Rough figures, taken from calculations and perturbed at random.

Using approximate DFT-r2SCAN, we find that the top of the highest hop in which the guest moves for diffusion of Co-site Nb via Co vacancies in fluorite-type CoSi2 (Fm-3m) is 2.4 eV.
This section concerns S on P's site next to interstitial H in zinc-blende InP (F-43m), whose binding energy (positive if they attract) (between neutral defects) in approximate DFT-HSE06 is about 0.65 eV.
For the Hg0.5Mg0.5S0.6875Te0.3125/CdxMg1−xSe (x = 0.6875) interface, coherently strained to (001)-oriented GaSb, the hole barrier from the first layer into the second expected from approximate HSE06 + spin-orbit coupling is about 0.33 eV.
Property: unrelaxed work of separation; system: Ni3Tc deposited on a-HfSiO4 (remark: a learned potential made the glass); approximate DFT-r2SCAN value: about 1.1 J/m².
Next is interstitial S diffusion in gallium arsenide (GaAs) (net charge 0), where approximate DFT-HSE06 puts the migration barrier (in all three dimensions) at about 0.69 eV.
The approximate DFT-r2SCAN value of the segregation energy (from the interior of Ge) for boron occupying the germanium site at the interface of GaAs grown on (001)-oriented germanium (1.55×10¹⁴/cm²) is about 0.0 eV.
Based on approximate DFT-HSE06, the binding energy (positive if they attract) (Fermi level at mid-gap) for Fe_{Ga}-Si_{Ga} in gallium nitride (GaN) is estimated at about 0.26 eV.
The approximate DFT-r2SCAN number for the segregation energy at the deepest site of platinum in hexagonal close-packed cobalt at 800 K is about -0.14 eV.
